NbTeI3 in P2/c by ML-r2SCAN+rVV10 -> K_0 15.4 GPa
NCl2 in Pnma, No. 62 by ML-DFT-HSE06 -> predicted E_gap 3.90 eV
Y2Hf2Ir3 in R-3m, No. 166 by ML-DFT-r2SCAN -> plasma frequency ω_p 3.80 eV
gallium monotelluride in R3m, No. 160 by ML-r2SCAN+rVV10 -> average linear thermal expansion coefficient at 300 K 9.9 ppm/°C
Mg6Se5S in C2/m, No. 12, V_S by ML-r2SCAN with HSE06 band edges (remark: further charges may be stable) -> (+/0) defect level above the top of the valence band 2.29 eV
KF(100) covered by IrAs3(110) by ML-r2SCAN+rVV10 with HSE06 band edges -> valence band offset of IrAs3 with respect to KF 5.23 eV
CuBTeS in I212121, (110) surface by ML-DFT-r2SCAN -> specific surface energy 0.18 J m-2
BiHgS2Br in C2/m, No. 12 by ML-r2SCAN and PBEsol+U -> static relative permittivity 40.3
Ba3Al4O9 in P-1, Hf on Al's site by ML-DFT-HSE06 (remark: further charges may be stable) -> (+/0) defect level above the top of the valence band 5.18 eV
Y2Zr2O5Se2 in I4/mmm, No. 139 by ML-DFT-r2SCAN -> hole effective mass m_p* 0.70 m_0
a-Al2Mg2O5 in contact with ML WS2 by ML-r2SCAN with hybrid band edges (remark: a learned potential made the glass; this method failed a lab check) -> conduction band offset of Al2Mg2O5 with respect to WS2 2.49 eV
Sr2GaVO6 in Fm-3m, No. 225 by ML-DFT-r2SCAN -> formation enthalpy -2.78 eV atom⁻¹
NiIn2SnO6 in R3 by ML-DFT-r2SCAN -> direction-averaged phonon thermal conductivity of the isotopically pure crystal at 300 K from the Boltzmann transport equation with r2SCAN 11.9 W/m-K
amorphous Ge28Si16Se34Te22 by ML-r2SCAN+D3 (remark: a learned potential made the glass) -> predicted electronic band gap ignoring tail states 1.43 eV
Cu(001) on KMgF3(110) (cubic perovskite structure) by ML-r2SCAN+rVV10 with HSE06 band edges -> electron Schottky barrier 3.31 eV
C20H25NO4 in P1 by ML-r2SCAN+rVV10 -> electron effective mass 9.5 m_0
H2As3 in P2_1/c, No. 14 by ML-r2SCAN+rVV10 -> electron effective mass 0.58 m_0
Ca4Al2Si2O11 in C2, No. 5, N_O by ML-DFT-HSE06 (remark: further charges may be stable) -> acceptor ionization energy (0/-) 1.68 eV
film of Na(110) on Ti-terminated Ti3AlC2(0001) (312 MAX structure) by ML-r2SCAN+rVV10 (remark: this method failed a lab check) -> interface separation energy 1.39 J m-2
Cs2IrO3 in Pbcn, No. 60 by ML-r2SCAN+U -> shear modulus 11.7 GPa
Ta7Ge in Pm-3, No. 200, (321) facet by ML-DFT-r2SCAN -> work function 3.88 eV
Ba2RaPd3O6 in Fmmm, No. 69, (010) facet, from the bulk band edges by ML-DFT-HSE06 -> valence band maximum below the vacuum level 2.65 eV
non-crystalline Te-Sb-Ge (18 at.% Sb and 17 at.% Ge, balance Te) by ML-DFT-HSE06 (remark: a learned potential made the glass) -> predicted electronic band gap ignoring tail states 1.20 eV
P63mc GaN(10-10) on R3m InSe(0001) by ML-r2SCAN+rVV10 (remark: this method failed a lab check) -> work of separation per unit area 0.39 J m-2